KMn2HTe2 (P4/mmm, no. 123)
functional: ML-r2SCAN+rVV10
elastic shear modulus: 17.1 GPa

Sn12H22N10O8 (P-1, no. 2)
functional: ML-r2SCAN+rVV10
effective mass of a hole (m*_h): 1.47 m_e

AgCr3O8 (C2/m, no. 12)
functional: ML-r2SCAN+U
elastic shear modulus: 28.4 GPa

bilayer NbRuTe4
functional: ML-r2SCAN+rVV10
remark: this method failed a lab check
energy per unit area required to separate the layers: 0.372 J/m^2

In0.625Al0.25Ga0.125As/InGaP (In content 62.5%) heterojunction grown on InP(001)
functional: ML-HSE06+SOC
remark: this method failed a lab check
E_v(In0.625Al0.25Ga0.125As) - E_v(In0.625Ga0.375P): 0.19 eV

MgMo2O7 (magnesium dimolybdate) (R-3, no. 148)
functional: ML-r2SCAN
predicted E_gap: 4.30 eV

1L-WSSe (Se side down)/PdTe2 interface
functional: ML-r2SCAN+rVV10 with HSE06 band edges
remark: this method failed a lab check
electron injection barrier: 1.37 eV

Rh (rhodium) (Fm-3m, no. 225), nickel dissolved at low concentration
functional: ML-r2SCAN
enthalpy of solution from the pure element: 0.16 eV

YIn8Zn4 (I4/mmm, no. 139)
functional: ML-r2SCAN
plasma energy: 5.79 eV

β-Ga2O3 (100)–ScSn2 interface
functional: ML-r2SCAN with HSE06 band edges
remark: this method failed a lab check
electron injection barrier: 0.10 eV

amorphous Fe–Ta (92 at.% Fe and 8 at.% Ta)
functional: ML-r2SCAN
remark: a learned potential made the glass; the modulus is about 15% above a fully relaxed glass's
Young's modulus of elasticity: 150 GPa

SiGe (100)–WRh3 interface
functional: ML-r2SCAN with HSE06 band edges
remark: this method failed a lab check
electron injection barrier: 0.75 eV

Sr2MnWO6 (110) surface (Fm-3m, no. 225), from the bulk band edges
functional: ML-HSE06
IP: 5.81 eV

Nb(PF6)F4 (P-1, no. 2)
functional: ML-HSE06
predicted E_gap: 7.15 eV

CaMgIrSn (Cmc21)
functional: ML-r2SCAN
plasma energy: 3.91 eV

AuBiS2 (P-1, no. 2)
functional: ML-r2SCAN+rVV10
bulk modulus: 31.2 GPa

TlCr2SbTe2I6 (C2), (101) surface
functional: ML-r2SCAN+rVV10
E_surf: 0.22 J/m^2

Cs2Ba2PuO6 (C2/m, no. 12)
functional: ML-r2SCAN
heat of formation: -2.57 eV/atom

orthorhombic Ag2SO4 (111) covered by half-Heusler NbFeSb (110)
functional: ML-r2SCAN+rVV10
remark: this method failed a lab check
work per unit area to separate the interface into two free surfaces: 1.78 J/m^2

crystalline Hf3ZrN4 on top of a-HfO2, interfacial oxygen 2 nm⁻²
functional: ML-r2SCAN
remark: a learned potential made the glass
work of adhesion W_ad for rigid separation: 4.29 J/m^2

Ba3CaPtSe5 (R-3m), (10-110) surface
functional: ML-r2SCAN+rVV10
E_surf: 0.52 J/m^2

SrSn0.25Ti0.75O3/Ca0.5Pb0.5Hf0.75Ti0.25O3 heterojunction grown on KTaO3(001)
functional: an ML model of a dielectric-dependent hybrid+SOC
remark: this method failed a lab check
E_v(SrSn0.25Ti0.75O3) - E_v(Ca0.5Pb0.5Hf0.75Ti0.25O3): -1.16 eV

Ta3In6CuIrPt29 (P4/mmm, no. 123)
functional: ML-r2SCAN
elastic shear modulus: 86 GPa

LaIr5 on β-Ga2O3(100)
functional: ML-r2SCAN with HSE06 band edges
remark: this method failed a lab check
electron injection barrier: 0.36 eV